Estimated by a model fitted to DFT

At the estimated r²SCAN+rVV10 level, I4/m Nb5Te4(100) grown on Fm-3m PbF2(111) (remark: this method failed a lab check: work of separation) shows a W_sep of 0.51 J/m2.

According to estimated r²SCAN+rVV10, P63/mmc C(0001) grown on Pm-3m LaCd(111) has a W_sep of 0.81 J/m2.

At the estimated r²SCAN+rVV10 level, Fm-3m Co2FeGa(100) on P63/mmc MoSe2(0001) (remark: this method failed a lab check: work of separation) shows a W_sep of 1.34 J/m2.

According to estimated r²SCAN+rVV10, Pnma NiSi(001) grown on Pm-3n Nb3Pt(100) has a W_sep of 4.7 J/m2.

According to estimated r²SCAN+rVV10, Fm-3m Cs2ZrCl6(111) grown on R-3m RbHoS2(0001) has a W_sep of 0.25 J/m2.

At the estimated r²SCAN+rVV10 level, the rutile-type MgF2(101)–Cu3Au(111) interface (remark: this method failed a lab check: a work of adhesion's change between two substrates) shows a W_sep of 0.63 J/m2.

According to estimated r²SCAN+rVV10, C2/m Pt3Si(10-1) on Fm-3m Al(110) has a W_sep of 3.61 J/m2.

At the estimated r²SCAN+rVV10 level, Fm-3m ZrN(100) grown on Pm-3m TmTl(111) shows a W_sep of 1.71 J/m2.

According to estimated r²SCAN+rVV10, Pm-3m MgPd(111) on Pm-3m VRh3(110) has a W_sep of 3.84 J/m2.

According to estimated r²SCAN+rVV10, Ibam Ti6Ge5(010) on P63/mmc Ho(0001) has a W_sep of 2.97 J/m2.

According to estimated r²SCAN+rVV10, P-4m2 InGaSb2(001) [zincblende (100)] grown on F-43m GaSb(110) has a W_sep of 0.71 J/m2.

At the estimated r²SCAN+rVV10 level, P42/mnm ZnF2(100) grown on R-3m Ba3V2O8(01-12) shows a W_sep of 1.27 J/m2.